Machine-learning estimates, not calculations

theta-Al$_{2}$O$_{3}$, Mg$_{\mathrm{Al}}$-F$_{\mathrm{i}}$ associate / ML-HSE06 hybrid DFT (remark: shallow levels aren't counted) / transition level above valence band (0/-1) 1.2 eV
monoclinic ZrO2 [P21/c], Ag on Zr's site next to a vacancy of O / ML-predicted HSE06 hybrid DFT (remark: shallow levels aren't counted) / transition level above valence band (+2/+1) 0.5 eV
beta-Ga$_{2}$O$_{3}$ [C2/m, no. 12], Ca$_{\mathrm{Ga}}$-Co$_{\mathrm{i}}$ associate / estimated HSE06 hybrid DFT (remark: shallow levels aren't counted) / transition level above valence band (+2/+1) 0.33 eV
4H-SiC, Be$_{\mathrm{i}}$-F$_{\mathrm{i}}$ associate / ML-HSE06 hybrid DFT (remark: shallow levels aren't counted) / transition level above valence band (+1/-1) 2.63 eV
alpha-quartz SiO$_{2}$ [P3$_{2}$21, no. 154], Be$_{\mathrm{Si}}$-C$_{\mathrm{O}}$ associate / estimated HSE06 hybrid DFT (remark: shallow levels aren't counted) / transition level above valence band (-1/-2) 5.84 eV
AlN, Fe$_{\mathrm{Al}}$-Li$_{\mathrm{i}}$ associate / estimated HSE06 hybrid DFT (remark: shallow levels aren't counted) / transition level above valence band (+1/0) 2.45 eV
zircon-type HfSiO$_{4}$, Ga$_{\mathrm{O}}$-Si$_{\mathrm{Hf}}$ associate / ML-HSE06 hybrid DFT (remark: shallow levels aren't counted) / transition level above valence band (+3/+1) 2.78 eV
ferroelectric orthorhombic HfO$_{2}$, K$_{\mathrm{Hf}}$-H$_{\mathrm{i}}$ associate / ML-estimated HSE06 hybrid DFT (remark: shallow levels aren't counted) / transition level above valence band (0/-2) 1.55 eV
InP, As$_{\mathrm{In}}$-Se$_{\mathrm{P}}$ associate / estimated HSE06 hybrid DFT (remark: shallow levels aren't counted) / transition level above valence band (+2/+1) 0.02 eV
rutile SnO$_{2}$, Mg$_{\mathrm{Sn}}$-Ti$_{\mathrm{Sn}}$ associate / ML-estimated HSE06 hybrid DFT (remark: shallow levels aren't counted) / transition level above valence band (-1/-2) 1.5 eV
cubic Sc$_{2}$O$_{3}$ [Ia$\bar{3}$, no. 206], La$_{\mathrm{Sc}}$-Mn$_{\mathrm{Sc}}$ associate / ML-estimated HSE06 hybrid DFT (remark: shallow levels aren't counted) / transition level above valence band (+1/0) 1.76 eV
GaAs, In$_{\mathrm{Ga}}$-N$_{\mathrm{i}}$ associate / estimated HSE06 hybrid DFT (remark: shallow levels aren't counted) / transition level above valence band (0/-1) 0.74 eV
sinoite (Si$_{2}$N$_{2}$O), Hf$_{\mathrm{Si}}$-Cr$_{\mathrm{i}}$ associate / ML-estimated HSE06 hybrid DFT (remark: shallow levels aren't counted) / transition level above valence band (-1/-2) 5.85 eV
rhombohedral LaAlO$_{3}$ [R$\bar{3}$c, no. 167], Mo$_{\mathrm{Al}}$-Fe$_{\mathrm{i}}$ associate / surrogate HSE06 hybrid DFT (remark: shallow levels aren't counted) / transition level above valence band (+6/+5) 0.82 eV
Si, Au$_{\mathrm{Si}}$-N$_{\mathrm{i}}$ associate / ML-estimated HSE06 hybrid DFT (remark: shallow levels aren't counted) / transition level above valence band (0/-1) 0.73 eV
anatase TiO$_{2}$ [I4$_{1}$/amd, no. 141], F$_{\mathrm{O}}$-Fe$_{\mathrm{Ti}}$ associate / ML-estimated HSE06 hybrid DFT (remark: shallow levels aren't counted) / transition level above valence band (+3/+2) 0.51 eV